Surrogate-model predictions for real and hypothetical materials (not simulated directly).

Compound & Symmetry & System & Method & VBM depth below vacuum [eV] \\
\hline
cesium 5-azidotetrazolate (001) & P2_12_12_1, no. 19 & from the bulk band edges & ML-hybrid DFT (HSE06) & 6.61 \\
CrF5Pd (001) & Cmcm, no. 63 & from the bulk band edges & ML-r2SCAN+U & 7.32 \\
AlAs4GaGeMg (001) & C2/c, no. 15 & from the bulk band edges & ML-hybrid DFT (HSE06) & 5.08 \\
Hf6WO6N6 & R-3 & (3-2-12) surface, from the bulk band edges & ML-DFT (r2SCAN) & 5.99 \\
Cs3H16Hf3N7S10Te3 (01-1) & P-1, no. 2 & from the bulk band edges & ML-hybrid DFT (HSE06) & 5.16 \\
Ba3Bi2Se4Te2 (0001) & R-3m, no. 166 & from the bulk band edges & ML-hybrid DFT (HSE06) & 5.77 \\
MgP2 & Pna21 & (010) surface, from the bulk band edges & ML-hybrid DFT (HSE06) & 5.19 \\
GaLu3OS5 (100) & Pnma, no. 62 & from the bulk band edges & ML-hybrid DFT (HSE06) & 6.78 \\
CuLa2MnO6 (10-14) & R-3, no. 148 & from the bulk band edges & ML-r2SCAN+U & 5.69 \\
BePdI4 & Ibam & (211) surface, from the bulk band edges & ML-r2SCAN+rVV10 & 6.16 \\
Ca2O5Y2 (100) & C2/m, no. 12 & from the bulk band edges & ML-hybrid DFT (HSE06) & 5.21 \\
Ag2MnO4Zn (11-1) & P2/m, no. 10 & from the bulk band edges & ML-r2SCAN+U & 5.37 \\